Surrogate-model predictions

Compound & Theory & Remark & Work of separation [J m⁻²] \\
\hline
TiAl3(001) on top of InP(100) & surrogate r2SCAN+rVV10 & this method failed a lab check: work of separation & 2.81 \\
Ti2GaC(10-10) on top of YSb(100) & surrogate r2SCAN+rVV10 & - & 1.21 \\
I41/a BaWO4(001) on P4/nmm NdOBr(001) & surrogate r2SCAN+rVV10 & - & 0.55 \\
NiSi(001) on top of Pt2Si(112) & surrogate r2SCAN+rVV10 & - & 2.88 \\
Al(110) on top of Li2ZrF6(10-10) & surrogate r2SCAN+rVV10 & this method failed a lab check: work of separation & 0.21 \\
BaNb4O6(001) on top of BaO2(110) & surrogate r2SCAN+rVV10 & this method failed a lab check: work of separation & 1.59 \\
RuO2(101) on top of hexagonal Co(0001) & surrogate r2SCAN+rVV10 & - & 3.01 \\
Gd2BiO2(001) on top of PtCoO2(01-12) & surrogate r2SCAN+rVV10 & - & 3.42 \\
film of Hf(0001) on lithium niobate-structured LiTaO3(11−20) & surrogate r2SCAN+rVV10 & this method failed a lab check: a work of adhesion's change between two substrates & 2.67 \\
Ti3InN(100) on top of PtSb(10-10) & surrogate r2SCAN+rVV10 & - & 2.15 \\
BaZnO2(10-12) on top of GaAs(110) & surrogate r2SCAN+rVV10 & - & 1.57 \\
Pm-3m CsBr(110) on F-43m BN(110) & surrogate r2SCAN+rVV10 & - & 0.28 \\
Cs(100) on top of BaZnOS(010) & surrogate r2SCAN+rVV10 & this method failed a lab check: work of separation & 0.32 \\
Ca2AsI(10-14) on top of cubic GeTe(100) & surrogate r2SCAN+rVV10 & - & 0.57 \\
Mo3Ga(110) on top of Sr2Ta2O7(010) & surrogate r2SCAN+rVV10 & this method failed a lab check: work of separation & 1.69 \\
I4/m Ti5Se4(100) on F-43m SiGe(110) & surrogate r2SCAN+rVV10 & this method failed a lab check: work of separation & 1.2 \\
Co2Si(001) on top of YMg(100) & surrogate r2SCAN+rVV10 & - & 3.82 \\
MgAg(111) on top of Zr3Al3C5(0001) & surrogate r2SCAN+rVV10 & - & 2 \\
Cu3Au(110) on top of Mg2GeO4(111) & surrogate r2SCAN+rVV10 & this method failed a lab check: work of separation & 1.69 \\
Ta5Si3(211) on top of NbP(103) & surrogate r2SCAN+rVV10 & - & 3.47 \\
ZrTe(10-11) on top of LaMg3(110) & surrogate r2SCAN+rVV10 & - & 1.83 \\
Im-3m Na(110) on P-421c Pd4S(110) & surrogate r2SCAN+rVV10 & - & 1.88 \\
Cmcm FeAl6(001) on Fm-3m HfO2(111) & surrogate r2SCAN+rVV10 & this method failed a lab check: work of separation & 1.23 \\
PbF2(111) on top of cubic HfO2(111) & surrogate r2SCAN+rVV10 & - & 0.95 \\
YB2(10-10) on top of TmMg(110) & surrogate r2SCAN+rVV10 & - & 3.73 \\
F-43m NiMnSb(111) on Cmcm ZrSi(010) & surrogate r2SCAN+rVV10 & - & 2.74 \\
Mo(110) on top of Na(100) & surrogate r2SCAN+rVV10 & - & 1.34 \\
C2/m CuAl(10-1) on R-3m RbLaO2(10-14) & surrogate r2SCAN+rVV10 & this method failed a lab check: work of separation & 1.42 \\
Cmc21 MoP2(021) on P63/mmc Ti2GaN(10-10) & surrogate r2SCAN+rVV10 & - & 1.71 \\
ZrSi2(001) on top of CdO(100) & surrogate r2SCAN+rVV10 & this method failed a lab check: work of separation & 1.76 \\
C2/m BaBiO3(111) on Cmcm NaAlF4(010) & surrogate r2SCAN+rVV10 & - & 0.57 \\
Al(111) on top of CaCd2Sb2(0001) & surrogate r2SCAN+rVV10 & this method failed a lab check: work of separation & 0.9 \\